Machine-learning estimates, not calculations

With ML-predicted r2SCAN+rVV10, we obtain for Cmcm YGe(111) on Fm-3m Pd(111) a work of separation of 3.51 J/m². With ML-predicted r2SCAN+rVV10, we obtain for P63/mmc Zr(0001) on Fm-3m ScN(100) (remark: this method failed a lab check: work of separation) a work of separation of 2.29 J/m². Calculations on I-4 ZnAl2Se4(100) on P21/m HfSe3(001) with ML-predicted r2SCAN+rVV10 yield a work of separation of 0.17 J/m². With ML-predicted r2SCAN+rVV10, we obtain for Ni(111) on a C-terminated ζ-Fe2N-structured W<sub>2</sub>C(110) substrate (remark: this method has passed no lab check, and failed one on pairs that react) a work of separation of 3.53 J/m². With ML-predicted r2SCAN+rVV10, we obtain for tetragonal CuAu(110) on monoclinic TaS<sub>3</sub>(10-2) a work of separation of 0.8 J/m². With ML-predicted r2SCAN+rVV10, we obtain for hexagonal AlB<sub>2</sub>(10-12) on hexagonal Pd<sub>2</sub>Ge(10-10) a work of separation of 2.95 J/m². With ML-predicted r2SCAN+rVV10, we obtain for tetragonal HgI<sub>2</sub>(001) on tetragonal Sr<sub>4</sub>As<sub>2</sub>O(001) a work of separation of 0.67 J/m². With ML-predicted r2SCAN+rVV10, we obtain for rhombohedral Ni<sub>3</sub>Se<sub>2</sub>(10-11) on cubic CoSi(110) a work of separation of 1.77 J/m². Calculations on rhombohedral BaGeF<sub>6</sub>(01-12) on X<sub>1</sub>-La<sub>2</sub>SiO<sub>5</sub>(10-1) with ML-predicted r2SCAN+rVV10 yield a work of separation of 0.9 J/m². With ML-predicted r2SCAN+rVV10, we obtain for P213 ZrOS(100) on I-42d AgGaS2(101) a work of separation of 1.24 J/m². With ML-predicted r2SCAN+rVV10, we obtain for Cmcm ZrSi(111) on P4/mbm Ta3B2(110) a work of separation of 4.14 J/m². With ML-predicted r2SCAN+rVV10, we obtain for R-3m GaGeTe(0001) on Fm-3m TmN(100) a work of separation of 0.44 J/m². Calculations on hexagonal Tb(0001) on rhombohedral KSmS<sub>2</sub>(10-14) with ML-predicted r2SCAN+rVV10 (remark: this method failed a lab check: work of separation) yield a work of separation of 1.52 J/m². Calculations on hexagonal Nb<sub>3</sub>Te<sub>4</sub>(10-10) on α-Ti<sub>3</sub>AlC<sub>2</sub>(0001) with ML-predicted r2SCAN+rVV10 yield a work of separation of 2.43 J/m². With ML-predicted r2SCAN+rVV10, we obtain for tetragonal Mn<sub>3</sub>Ga(001) on cubic GeTe(100) (remark: this method failed a lab check: work of separation) a work of separation of 2.2 J/m². Calculations on rhombohedral MgCN<sub>2</sub>(01-12) on monoclinic TaON(100) with ML-predicted r2SCAN+rVV10 yield a work of separation of 0.93 J/m².